These notes report only estimates from a machine-learned model of what the named methods would give, not calculations or measurements. Some random noise has been added.

Going by ML-HSE06, the complex binding energy (sum of the two neutral formation energies minus that of the neutral pair) for a defect pair in SiGe, ordered as zinc blende (the real alloy is random) with As occupying one Si site next to La on the Si sublattice should be about 1.4 eV.
We consider C at an interstitial site as a nearest neighbour of substitutional Ba on the Si site in silicon, for which the ML-HSE06 neutral-pair binding energy (positive when the pair is more stable than its separate neutral parts) is 2.05 eV.
The ML-HSE06 number for the trapping energy (energy released when the neutral cluster binds one more neutral interstitial) of the complex formed when an extra F atom between lattice sites joins a monovacancy with three Be substituted in its first shell in silicon is 3.4 eV.
Method: ML-HSE06; property: binding energy (drop in energy from two distant neutral defects to one neutral pair); structure: substitutional Se and an extra Ni atom between lattice sites in adjacent positions in the Si (Fd-3m) lattice; value: 0.5 eV.
Our ML-HSE06 estimate of the defect-defect binding energy for the Au-on-Ge substitution in the first coordination shell of Mg at a site normally held by Ge in Ge (Fd-3m) (remark: all defects neutral) is 1.2 eV.
We consider a substitutional Re atom next to interstitial F in Ge, for which the ML-HSE06 binding energy (neutral pair relative to its separate neutral parts, positive if bound) is about 1.4 eV.
In this work, the neutral complex binding energy for Pd substituting for Ge paired with H substituting for Ge at nearest-neighbour distance in Ge (Fd-3m) at the ML-HSE06 level is 1.3 eV.
ML-HSE06 | the Zr_Ge substitutional defect in the first coordination shell of the Re-on-Ge substitution in SiGe | binding energy (separated minus paired, all defects neutral) | 1.04 eV
Modelling one Mo atom in place of a host Ge atom adjacent to Sr on the Ge sublattice in germanium with ML-HSE06, one finds that the pair stabilization energy (energy saved by combining two neutral defects into a neutral complex) is about 1.97 eV.
[ML-HSE06] The interstitial binding energy (relative to the existing neutral cluster and a distant neutral interstitial, positive if bound) for the Li interstitial held at a cluster of three Ge substituted next to a vacancy in silicon is 1.5 eV.
Using ML-HSE06, we find that the attachment energy (one extra neutral interstitial joining a neutral cluster, positive if bound) for an interstitial Pd atom trapped by the vacancy-centred Ge2V cluster in silicon is about 4.3 eV.
The value we adopt for the ML-HSE06 binding energy of substitutional Cr on the Si site and vanadium at a site normally held by Ge in adjacent positions in the SiGe lattice (remark: all defects neutral) is 3.2 eV.
Modelling substitutional Ga directly beside one Ta atom in an interstitial position in Si with ML-HSE06, one finds that the pair dissociation energy (energy needed to split the neutral pair into isolated neutral defects) is about 1.6 eV.
For one Ag atom in an interstitial position bound to the Sn2V cluster in Ge (Fd-3m), the ML-HSE06 incremental binding energy (separate cluster and interstitial minus the combined complex, all neutral) is 2.5 eV.
